Q: What does ML-r2SCAN give for amorphous As48Al30La22 oxide (remark: a learned potential made the glass)?
A: The energy of formation per atom is -2.69 eV/atom.

Task: estimate the ML-r2SCAN result for a-Ta-Si-Y-Al-O (cation ratio Ta:Si:Y:Al = 37:36:14:13) (remark: a learned potential made the glass).
Answer: energy of formation per atom -3.08 eV/atom

Task: estimate the ML-r2SCAN+D3 result for amorphous germanium-silicon-tellurium (25 at.% Ge, 27 at.% Si and 48 at.% Te) (remark: a learned potential made the glass).
Answer: energy of formation per atom 0.07 eV/atom

Task: estimate the ML-r2SCAN result for amorphous Si76Ta19Ti5 oxynitride with 10% N (remark: a learned potential made the glass).
Answer: energy of formation per atom -2.70 eV/atom

Task: estimate the ML-r2SCAN+D3 result for amorphous Ge13S63Se24 (remark: a learned potential made the glass).
Answer: energy of formation per atom -0.04 eV/atom

Q: What does ML-r2SCAN give for a-Y16.9Si13.8Ti4.2Al3.5O51.8N9.9 (remark: a learned potential made the glass)?
A: The energy of formation per atom is -3.04 eV/atom.

Task: estimate the ML-r2SCAN+D3 result for amorphous arsenic-antimony-tellurium (5 at.% As, 7 at.% Sb and 88 at.% Te) (remark: a learned potential made the glass).
Answer: energy of formation per atom 0.10 eV/atom

Task: estimate the ML-r2SCAN result for a-Al-Si-Y-O (cation ratio Al:Si:Y = 50:32:18) (remark: a learned potential made the glass).
Answer: energy of formation per atom -3.19 eV/atom

Task: estimate the ML-r2SCAN result for amorphous Si69Ta31 oxide (remark: a learned potential made the glass).
Answer: energy of formation per atom -2.93 eV/atom

Task: estimate the ML-r2SCAN result for amorphous Si61Al39 oxynitride with 27% N (remark: a learned potential made the glass).
Answer: energy of formation per atom -2.41 eV/atom

Task: estimate the ML-r2SCAN result for a-Y23.9Si12.3Ti2.3O54.1N7.4 (remark: a learned potential made the glass).
Answer: energy of formation per atom -3.24 eV/atom

Task: estimate the ML-r2SCAN result for amorphous Ta52Ga48 oxide (remark: a learned potential made the glass).
Answer: energy of formation per atom -2.67 eV/atom